Estimates, from a fitted model

# ML-estimated Debye temperature [K]
BaF<sub>1.75</sub>Cl<sub>0.25</sub> (space group #15): 270
ClCoO: 290
ScSeZr<sub>4</sub>: 270
niobium silicide NbSi (space group #229): 500
SrNi2SnS2Te2: 220
O<sub>6</sub>PrScTe: 450
thallium arsenide TlAs<sub>2</sub> (space group #191): 150
Ba<sub>0.25</sub>Sr<sub>0.75</sub>Pb<sub>3</sub> intermetallic: 130